Machine-learning estimates, not calculations

rhombohedral perovskite LaAlO3, nearest-neighbor pair of a Mo_Al substitution and substitutional iron on the aluminum sublattice / ML-HSE06 (remark: shallow levels aren't counted) / +1/0 thermodynamic level (from VBM): 3.32 eV
β-Si3N4, Ga at a site normally held by Si and substitutional O on the N site on neighbouring sites / ML-predicted HSE06 (remark: shallow levels aren't counted) / energy of the 0/-2 transition above the valence band top: 4.66 eV
4H-SiC, sulfur substituting for carbon beside magnesium replacing a silicon atom / ML-predicted HSE06 (remark: shallow levels aren't counted) / +1/0 level relative to the VBM: 0.34 eV
hexagonal GaN, nearest-neighbour pair of a single N interstitial and a single O interstitial / estimated HSE06 (remark: shallow levels aren't counted) / +3/+2 ionization level above the VBM: 0.29 eV
InGaZnO4 (P2/m), Sn at a site normally held by Zn paired with B substituting for In at nearest-neighbour distance, an ordered alloy / ML-predicted HSE06 (remark: shallow levels aren't counted) / thermodynamic +2/+1 level above the valence band: 2.92 eV
cubic Y2O3 (Ia-3), 1NN complex of Ni at an interstitial site with Hf at a site normally held by Y / estimated HSE06 (remark: shallow levels aren't counted) / 0/-1 thermodynamic level (from VBM): 5.16 eV
zircon-type HfSiO4, Zn-on-Hf substitution directly beside a single K interstitial / surrogate HSE06 (remark: shallow levels aren't counted) / 0/-1 thermodynamic level (from VBM): 0.89 eV
bixbyite In2O3, substitutional Ga on the In sublattice paired with substitutional Re on the In sublattice / ML-predicted HSE06 (remark: shallow levels aren't counted) / transition level above valence band (+3/+2): 1.99 eV
α-Al2O3, substitutional beryllium on the aluminum sublattice paired with a Be_Al substitution / ML-HSE06 (remark: shallow levels aren't counted) / ε(0/-1) above the valence band maximum: 1.63 eV
α-quartz SiO2 (P3221), V_O-Cr_i pair / ML-predicted HSE06 (remark: shallow levels aren't counted) / 0/-1 ionization level above the VBM: 7.1 eV
zinc-blende GaSb (F-43m), H interstitial beside Te at a Sb site / surrogate HSE06 (remark: shallow levels aren't counted) / transition level above valence band (+2/0): 0.05 eV
C (Fd-3m), single Li interstitial and one C atom in an interstitial position side by side / surrogate HSE06 (remark: shallow levels aren't counted) / transition level above valence band (0/-1): 3.43 eV
rock-salt MgO, one Cr atom in an interstitial position and La occupying one Mg site side by side / estimated HSE06 (remark: shallow levels aren't counted) / position of the +2/+1 level above the VBM: 4.38 eV
rutile (TiO2), interstitial Cu atom directly beside Ni at an interstitial site / surrogate HSE06 (remark: shallow levels aren't counted) / energy of the +4/+3 transition above the valence band top: 1.47 eV
zircon, ZrSiO4, Ta occupying one Zr site with one Al atom in place of a host Si atom as its nearest neighbour / ML-estimated HSE06 (remark: shallow levels aren't counted) / E(0/-1) − E_VBM: 5.45 eV
zinc-blende AlAs, nearest-neighbor pair of an extra, interstitial Co atom and B replacing an Al atom / ML-predicted HSE06 (remark: shallow levels aren't counted) / +1/0 thermodynamic level (from VBM): 1.87 eV
monoclinic ZrO2, interstitial K next to interstitial O / ML-estimated HSE06 (remark: shallow levels aren't counted) / position of the +1/-1 level above the VBM: 2.17 eV
c-Si, nearest-neighbour configuration of the Si monovacancy and an interstitial Cr atom / surrogate HSE06 (remark: shallow levels aren't counted) / 0/-1 level relative to the VBM: 0.75 eV
monoclinic Ga2O3, extra H atom between lattice sites directly beside the Mn_i defect / ML-predicted HSE06 (remark: shallow levels aren't counted) / transition level above valence band (+4/+3): 1.07 eV
Hf0.5Zr0.5O2 in hafnia's polar orthorhombic form, with Hf and Zr in alternate (001) planes, Ca substituting for Zr as a nearest neighbour of the Hf monovacancy / ML-HSE06 (remark: shallow levels aren't counted) / 0/-2 thermodynamic level (from VBM): 1.44 eV
2H-WS2 (P63/mmc), Hf_W-P_W complex / ML-HSE06 (remark: shallow levels aren't counted) / transition level above valence band (-1/-2): 0.71 eV
HfO2 (Pca21), Ta_Hf substitutional defect with one Na atom in an interstitial position as its nearest neighbour / surrogate HSE06 (remark: shallow levels aren't counted) / ε(+1/0) referenced to the valence band edge: 4.87 eV
hexagonal La2O3, nearest-neighbor pair of Na substituting for La and Ge at a La site / ML-HSE06 (remark: shallow levels aren't counted) / transition level above valence band (-1/-3): 3.61 eV
CuAu-type InGaAs2, Na_In-P_As pair, an ordered alloy / ML-predicted HSE06 (remark: shallow levels aren't counted) / -1/-2 level, VBM-referenced: 0.29 eV
wurtzite AlN, interstitial C in the first coordination shell of Be at an interstitial site / estimated HSE06 (remark: shallow levels aren't counted) / transition level for +2/+1 relative to the VBM: 2 eV
ceria (CeO2) (Fm-3m), Fe on Ce's site next to Se on O's site / ML-predicted HSE06 (remark: shallow levels aren't counted) / +2/+1 thermodynamic level (from VBM): 1.47 eV
hexagonal BN, Y_B substitutional defect as a nearest neighbour of Ca occupying one B site / estimated HSE06 (remark: shallow levels aren't counted) / +1/0 level, VBM-referenced: 1.72 eV
zinc-blende GaAs, interstitial Co next to interstitial N / ML-estimated HSE06 (remark: shallow levels aren't counted) / ε(+1/0) referenced to the valence band edge: 0.22 eV
zinc-blende ZnSe, Te_Se-N_i complex / ML-estimated HSE06 (remark: shallow levels aren't counted) / +1/0 charge-state transition energy above the VBM: 0.7 eV
wurtzite ZnO (P63mc), As on Zn's site next to Sn on Zn's site / estimated HSE06 (remark: shallow levels aren't counted) / thermodynamic +5/+3 level above the valence band: 0.51 eV
CaF2 (Fm-3m), vacancy of F next to interstitial Cl / ML-predicted HSE06 (remark: shallow levels aren't counted) / energy of the +1/0 transition above the valence band top: 3.5 eV
zinc-blende InP (F-43m), Ni_i defect adjacent to Na at an interstitial site / surrogate HSE06 (remark: shallow levels aren't counted) / +2/+1 level, VBM-referenced: 0.08 eV